Q: What does ML-r²SCAN give for Cu2SrBaTe2F2 (Pc, No. 7) (remark: without LO-TO splitting)?
A: The highest-frequency Γ mode without LO–TO splitting is 271 cm⁻¹.

Q: What does ML-r2SCAN with HSE06 band edges give for YPd3/4H-SiC(0001) (remark: this method failed a lab check)?
A: The Schottky barrier Φn is 1.46 eV.